Machine-learning estimates, not calculations

alpha-quartz SiO2, complex of S in place of one O atom and Zn at a Si site | ML-predicted HSE06 (remark: shallow levels aren't counted) | depth of the +1/0 level below the CBM 5.52 eV
diamond, extra, interstitial Mn atom beside a H atom at an interstitial site | ML-estimated HSE06 (remark: shallow levels aren't counted) | E_C − ε(+1/0) 1.98 eV
wurtzite aluminum nitride, complex formed by an interstitial vanadium atom and carbon replacing aluminum | estimated HSE06 (remark: shallow levels aren't counted) | trap depth Ec − Et (3+/2+) 3.86 eV
monoclinic ZrO2, V_Zr defect and an extra Cu atom between lattice sites side by side | ML-predicted HSE06 (remark: shallow levels aren't counted) | energy of the +1/-1 transition below the conduction band bottom 3.75 eV
cubic Y2O3, P at an O site beside B substituting for Y | estimated HSE06 (remark: shallow levels aren't counted) | depth of the -2/-3 level below the CBM 0.15 eV
4H-SiC, chlorine on the silicon site paired with iron replacing a silicon atom | surrogate HSE06 (remark: shallow levels aren't counted) | distance of the 0/-1 level below the conduction band 0.82 eV
monoclinic Ga2O3, single Mg atom replacing Ga next to the K_i defect | surrogate HSE06 (remark: shallow levels aren't counted) | transition level below conduction band (+1/0) 3.72 eV
zircon, ZrSiO4, nearest-neighbour pair of one Ca atom in place of a host Zr atom and the In-on-Zr substitution | estimated HSE06 (remark: shallow levels aren't counted) | E_C − ε(-1/-2) 5.08 eV